# A fitted model's guesses for real and hypothetical materials

## ReO3 on BAs(001)
ML-r2SCAN with HSE06 band edges results
remark: this method failed a lab check
electron Schottky barrier: 1.38 eV

## IrGa/AlN (0001)
ML-r2SCAN with HSE06 band edges results
remark: this method failed a lab check
electron Schottky barrier: 2.79 eV

## LaOs$_2$/AlN (0001)
ML-r2SCAN with HSE06 band edges results
remark: this method failed a lab check
electron Schottky barrier: 2.56 eV

## AuSb2 on AlN(10-10)
ML-r2SCAN with HSE06 band edges results
remark: this method failed a lab check
electron Schottky barrier: 2.71 eV

## Mo$_3$Si/O-terminated diamond (100)
ML-r2SCAN with HSE06 band edges results
remark: this method failed a lab check
electron Schottky barrier: 3.16 eV

## LaRu$_2$/AlGaSb$_2$ (001)
ML-r2SCAN with HSE06 band edges results
remark: this method failed a lab check
electron Schottky barrier: 0.17 eV

## ZrMo$_2$/InAs (110)
ML-r2SCAN with HSE06 band edges results
remark: this method failed a lab check
electron Schottky barrier: -0.46 eV

## OsB$_2$/AlGaAs$_2$ (001)
ML-r2SCAN with HSE06 band edges results
remark: this method failed a lab check
electron Schottky barrier: 0.84 eV

## Ta2Si on AlP(001)
ML-r2SCAN with HSE06 band edges results
remark: this method failed a lab check
electron Schottky barrier: 0.58 eV

## ScFe2 on α-Ga2O3(0001)
ML-r2SCAN with HSE06 band edges results
remark: this method failed a lab check
electron Schottky barrier: -0.01 eV

## MoAl$_5$/Ge (111)
ML-r2SCAN with HSE06 band edges results
remark: this method failed a lab check
electron Schottky barrier: 0.61 eV

## HfIr3 on Si(111)
ML-r2SCAN with HSE06 band edges results
remark: this method failed a lab check
electron Schottky barrier: 0.56 eV

## LaIr$_5$/Ge (110)
ML-r2SCAN with HSE06 band edges results
remark: this method failed a lab check
electron Schottky barrier: 0.60 eV

## MgIn/AlP (110)
ML-r2SCAN with HSE06 band edges results
remark: this method failed a lab check
electron Schottky barrier: 0.74 eV

## LaPb3 on Si(110)
ML-r2SCAN with HSE06 band edges results
remark: this method failed a lab check
electron Schottky barrier: 0.57 eV

## TiAl$_2$/AlGaN$_2$ (000$\bar{1}$)
ML-r2SCAN with HSE06 band edges results
remark: this method failed a lab check
electron Schottky barrier: 1.28 eV